Surrogate-model predictions

ML-r2SCAN+rVV10 predicts that Fm-3m La(100) on I4/mcm Mo2B(001) has a work of separation of 3.03 J m⁻².

ML-r2SCAN+rVV10 gives the Sb₂Te(0001)/LaGa₂(0001) interface a work of separation of 2.04 J m⁻².

ML-r2SCAN+rVV10 gives a Hf(0001) coating on MgAl₂O₄(001) (remark: this method failed a lab check: a work of adhesion's change between two substrates) a work of separation of 1.29 J m⁻².

ML-r2SCAN+rVV10 predicts that the Ag(100)/LaTe(100) interface has a work of separation of 1.19 J m⁻².

ML-r2SCAN+rVV10 gives a CuPd(110) coating on ZrSi(111) (remark: this method has passed no lab check, and failed one on pairs that react) a work of separation of 3.45 J m⁻².

ML-r2SCAN+rVV10 gives Pm-3m Ti3InN(110) on Pa-3 CuS2(110) a work of separation of 4.94 J m⁻².

ML-r2SCAN+rVV10 gives the TaRu(101)/Mg(0001) interface a work of separation of 2.61 J m⁻².

ML-r2SCAN+rVV10 gives a CuZn(110) coating on Ru-terminated RuSi(111) (remark: this method has passed no lab check, and failed one on pairs that react) a work of separation of 3.01 J m⁻².

ML-r2SCAN+rVV10 predicts that the PdGa(100)/Ti₅Si₄(101) interface has a work of separation of 2.75 J m⁻².

ML-r2SCAN+rVV10 predicts that the HoMg(100)/ZrMo₂(100) interface has a work of separation of 3.53 J m⁻².

ML-r2SCAN+rVV10 predicts that R-3m Sr2NI(0001) on C2/c CaAl4O7(110) has a work of separation of 0.39 J m⁻².

ML-r2SCAN+rVV10 predicts that Pnnm CrB4(100) on P-6m2 ZrTe(10-11) has a work of separation of 3.69 J m⁻².

ML-r2SCAN+rVV10 predicts that the NiCl₂(0001)/BAs(111)B interface has a work of separation of 0.27 J m⁻².

ML-r2SCAN+rVV10 predicts that F-43m GaP(100) on Fm-3m CdO(100) has a work of separation of 1.24 J m⁻².

ML-r2SCAN+rVV10 gives P6/mmm TaB2(10-11) on P-6m2 ZrTe(10-11) a work of separation of 2.44 J m⁻².

ML-r2SCAN+rVV10 predicts that Im-3m Li(110) on P-6m2 TaN(10-11) has a work of separation of 2.09 J m⁻².